1. monoclinic PtPd₂Sb₄ in C2/m: ML-r2SCAN shear modulus 37.8 GPa
2. Rb9Sr4YNp2Pa2Te18 in C2/m: ML-r²SCAN+rVV10 energy of formation -1.51 eV/atom
3. tetragonal Fe₂CuAgSe₄ in I4̄: ML-r²SCAN+rVV10 mean lattice thermal conductivity with one isotope of each element at 300 K by the Boltzmann equation in r2SCAN 1.90 W/(m K)
4. rhombohedral Cu₃Sr₃H₁₀F₂ in R3: ML-r2SCAN hole mass 1.23 m_e
5. junction between AlAs₀.₂₅Sb₀.₇₅ and In₀.₁₂₅Al₀.₈₇₅As₀.₆₂₅P₀.₃₇₅, (001) orientation, at the in-plane lattice constant of GaAs: ML-HSE06 + SOC (remark: this method failed a lab check) electron barrier from the first layer into the second 0.07 eV
6. orthorhombic Sn₂ScSe₄ in Cmmm: ML-r²SCAN+rVV10 energy of formation -0.91 eV/atom
7. a-Se₀.₄Nb₀.₂₃Te₀.₁₉S₀.₁₈: ML-r²SCAN with HSE06's shift (remark: a learned potential made the glass; this method failed a lab check) estimated Tauc gap 1.23 eV
8. rhombohedral ZrHgO₃ in R3c, (101̄0) surface plane: ML-r2SCAN surface energy 1.09 J/m2
9. tetragonal GaHg₂AgS₄ in I4̄2m, sulfur monovacancy (V(S)), at the defect's most favorable μ limit: ML-r²SCAN with HSE06 band edges (remark: further charges may be stable) formation energy with Fermi level in mid gap 0.87 eV
10. tetragonal Rh₂Mn₂HfCa₃ in P4mm, (111) surface plane: ML-r2SCAN work function 3.05 eV
11. Sc(0001)/PtSe₂ monolayer junction: ML-r²SCAN+rVV10 with HSE06 band edges (remark: this method failed a lab check) electron barrier 1.38 eV
12. Au(111) on Mo-ended Mo2B(001) (CuAl2 structure): ML-r²SCAN+rVV10 (remark: this method failed a lab check) work of separation 3.84 J/m²
13. trigonal NiO₂ (nickel dioxide) in P3̄m1, nitrogen incorporated on the oxygen sublattice (N(O)): ML-r²SCAN+rVV10 with HSE06 band edges (remark: further charges may be stable) transition level above valence band (+1/0) 0.70 eV
14. amorphous Hf52Y31Si17 oxide: ML-r²SCAN+rVV10 (remark: a learned potential made the glass) density 7.04 g/cm³
15. C2/m MnPS3(001) on Fd-3m ZnCr2O4(110): ML-r²SCAN+rVV10 (remark: this method failed a lab check) work of separation 0.39 J/m²
16. amorphous aluminum zirconium silicon oxynitride (Al₀.₆₈Zr₀.₁₉Si₀.₁₃O₁.₂₂₈N₀.₂₈₈): ML-r2SCAN (remark: a learned potential made the glass) static dielectric constant 11.2
17. Ti-terminated PbTiO₃(100)–Ce(001) interface: ML-r²SCAN+rVV10 with HSE06 band edges electron barrier 0.21 eV
18. orthorhombic Pd₇CuFeSc in Pmma: ML-r2SCAN energy of formation -0.41 eV/atom
19. AuRuPd2Ga4 in R-3m: ML-r2SCAN plasma frequency 5.42 eV
20. C49 HfGe₂(021) deposited on orthorhombic LaLuO₃(100): ML-r²SCAN+rVV10 (remark: this method failed a lab check) work of separation 1.29 J/m²
21. orthorhombic Ca₅Ge₂P₆ in Pbam: ML-HSE06 estimated band gap 0.52 eV
22. CaZrSi2O7 in C2, Cl on O's site: ML-r²SCAN with HSE06 band edges (remark: further charges may be stable) transition level above valence band (+1/0) 5.29 eV
23. Gd2SiO5 in C2/c, (100) surface: ML-r2SCAN surface energy 0.99 J/m2
24. triclinic W₄ZnCu₃O₁₆ in P1, (021̄) surface plane, from the bulk band edges: ML-HSE06 ionization energy 8.58 eV